Estimates for ideal, clean interfaces

tetragonal W5Si3(100) on top of cubic ZrC(100) / surrogate r2SCAN+rVV10 / work of separation 3.4 J/m²
orthorhombic NiB(111) on top of trigonal Sm2O2Se(01-11) / surrogate r2SCAN+rVV10 (remark: this method failed a lab check: work of separation) / work of separation 1.4 J/m²